Rough figures, taken from calculations and perturbed at random

monoclinic HfO2, nearest-neighbour configuration of the Y_Hf substitutional defect and the F_i defect | approximate HSE06 (remark: Y_Hf–F_i(0) can rearrange into a lower defect; the host may rearrange around Y_Hf–F_i(0); the host may rearrange around Y_Hf–F_i(-1); Y_Hf–F_i can rearrange into a lower defect) | 0/-1 level, VBM-referenced 0.51 eV